Estimated by a model fitted to DFT

estimated r2SCAN+rVV10 run on Pm-3m Pd3Sn(111) on Pnma LaBO3(011) (remark: this method failed a lab check: work of separation) finished: work per unit area to separate the interface into two free surfaces = 0.75 J m-2
estimated r2SCAN+rVV10 run on P63/mmc Os(10-11) on P6/mmm MgB2(10-11) finished: work per unit area to separate the interface into two free surfaces = 4.5 J m-2
estimated r2SCAN+rVV10 run on bcc Cr(110)/monoclinic InTaO4(110) (remark: this method failed a lab check: work of separation) finished: work per unit area to separate the interface into two free surfaces = 2.4 J m-2
estimated r2SCAN+rVV10 run on hexagonal Zr5Al3C(10-10)/tetragonal BiOI(001) (remark: this method failed a lab check: work of separation) finished: work per unit area to separate the interface into two free surfaces = 0.61 J m-2